Estimates for ideal, clean interfaces

| Compound | Theory | Interface separation energy [J/m^2] |
|---|---|---|
| Hf2Ge(211) with a PdCoO2(01-12) overlayer | ML-predicted r²SCAN+rVV10 | 3.4 |
| MgB2(10-10) with an YGe(001) overlayer | ML-predicted r²SCAN+rVV10 | 2.6 |